Estimates, from a fitted model

# ML-estimated E_g [eV]; ML-estimated static relative permittivity; ML-estimated melting point [K]
Mg₂Ge₀.₈₃Si₀.₁₇ 0.70 21.5 1339
Sn₀.₈Ge₀.₂Se 0.90 33.0 896
ErBi₀.₉₆Sb₀.₀₄W₂O₉ 3.26 26.7 1465
Si₀.₉Ge₀.₁C 2.86 9.8 2555
In₀.₀₁Ga₀.₉₉N (F4̄3m) 3.15 9.5 2255
CeBiP₂O₈ 3.32 15.5 1536
Pm₁.₉₇Hf₀.₀₃O₃ 5.06 17.2 2524
Mg₂.₁Zn₀.₉P₂ 1.83 17.3 1528
CuBi(PS₃)₂ 1.48 17.3 865
CdCu2GeSe3.87S0.13 1.28 12.4 1068
Ba₂Zn₂As₂O 1.08 21.2 1474
Sr4B2Mo3O16 3.64 10.0 1457
Lu6WO12 3.62 19.5 2378
ZnIn₃GeSb₅ 0.32 16.9 777
NdHfTaO₆ 4.23 29.4 2413
GaB₀.₀₀₀₃N₀.₉₉₉₇ 3.38 9.5 2431
SbH₈N₄Br 3.61 6.6 479
La5Ta3Si9N22 3.38 16.6 2122
K₄CdI₆ 4.10 6.3 749
Cs₀.₃₅Ba₀.₆₅Fe₂Se₃ 0.45 14.2 1321
K₂Pd₀.₉₆Pt₀.₀₄C₂ (P3̄m1) 2.46 10.1 1089
Er₀.₀₂In₁.₉₈Te₃O₉ 3.81 18.1 1147
Cu2SiSe0.6S2.4 2.45 9.4 1179
Ba₂LaGaSiO₇ 5.33 15.0 1876